Predictions of a model fitted to DFT for known or invented materials (not simulated directly).

compound & symmetry & system & theory & remark & result \\
\hline
ZnGa$_{2}$Se$_{4}$ (2L) & - & - & ML-r2SCAN+rVV10 & this method failed a lab check & separation energy per unit area 0.302 J/m^2 \\
Rb$_{2}$KNpO$_{4}$ & C2/m & V$_{O}$ defect, in the growth that favours it most & ML-r2SCAN with HSE06 band edges & further charges may be stable & defect formation energy with E$_{F}$ halfway between the VBM and CBM 0.94 eV \\
amorphous Zn81Ge19 oxide & - & - & ML-r2SCAN+rVV10 & a learned potential made the glass & density ρ 5.27 g/cm^3 \\
Na$_{2}$Zn$_{11}$S$_{12}$ & P$\bar{3}$m1 & - & ML-r2SCAN+rVV10 & - & effective mass (holes) 1.25 m₀ \\
NaSr$_{3}$Li$_{2}$GaSb$_{4}$ & I$\bar{4}$ & - & ML-r2SCAN and r2SCAN+rVV10 & - & high-frequency dielectric constant 9.5 \\
BiAs (bismuth arsenide) & Pnma & - & ML-DFT (r2SCAN) & - & predicted energy gap 0.00 eV \\
LaZn on top of 3C-SiC(110) & - & - & ML-r2SCAN with HSE06 band edges & this method failed a lab check & electron barrier height 0.69 eV \\
interface between a-TiO$_{1.71}$N$_{0.19}$ and 1L-MoSe$_{2}$ & - & - & ML-r2SCAN with hybrid band edges & a learned potential made the glass; this method failed a lab check & CBO (Ti$_{1}$O$_{1.71}$N$_{0.19}$ relative to MoSe$_{2}$) -0.06 eV \\
Mg$_{2}$GaSbTe$_{2}$ & P3m1 & H$_{i}$ defect & an ML model of the study of a defect (r2SCAN, against HSE06's band edges, with one trapped carrier's self-interaction removed) & further charges may be stable & ΔE$_{f}$ of the defect at midgap under optimal growth conditions for its formation 1.56 eV \\
As2Se2S & C2/m & Se on As's site & ML-hybrid DFT (HSE06) & further charges may be stable & E(+/0) - E$_{VBM}$ 0.41 eV \\
CuMgGeS3O10 & P-1 & - & ML-r2SCAN+U+rVV10 & - & shear modulus μ 30.3 GPa \\
NaSbO$_{3}$ (sodium antimonate) & Pc & - & ML-DFT (r2SCAN) & - & static dielectric constant κ 10.9 \\
La$_{2}$Yb$_{3}$Si$_{5}$As$_{12}$ & Pbcn & - & ML-hybrid DFT (HSE06) & - & predicted energy gap 0.00 eV \\
Sr$_{3}$Zn$_{2}$ & R$\bar{3}$ & - & ML-DFT (r2SCAN) & - & bulk resistivity at room temperature 80 micro-ohm cm \\
melt-quenched amorphous Sn-Ga-In-O (cation ratio Sn:Ga:In = 43:31:26) & - & - & ML-r2SCAN+rVV10 & a learned potential made the glass & formation energy per atom (E$_{form}$) -1.83 eV atom⁻¹ \\
InGaAs (62.5% In)/MgSeTe (31.25% Te) heterojunction, (110) orientation, at the in-plane lattice constant of ZnSe$_{0.0625}$Te$_{0.9375}$ & - & - & ML-HSE06 + SOC & this method failed a lab check & barrier height for holes going from In$_{0.625}$Ga$_{0.375}$As to MgSe$_{0.6875}$Te$_{0.3125}$ 1.21 eV \\